Formula & Theory & Remark & Barrier height Φ$_{Bn}$ [eV] \\
\hline
Pmmn Cu3Sn(001) on I4/m Ba2CaWO6(001) & ML-r2SCAN+rVV10 with HSE06 band edges & this method failed a lab check & 0.82 \\
InGa$_3$N$_4$(010) [wurtzite (11-20)] covered by Ru(10$\bar{1}$0) & ML-r2SCAN+rVV10 with HSE06 band edges & this method failed a lab check & 0.45 \\
Dy$_2$O$_3$(110) covered by MoC(10$\bar{1}$1) & ML-r2SCAN+rVV10 with HSE06 band edges & this method failed a lab check; 4f levels left out & 1.53 \\
KPrS$_2$(0001) covered by Cu$_3$Ge(001) & ML-r2SCAN+rVV10 with HSE06 band edges & this method failed a lab check; 4f levels left out & 2.83 \\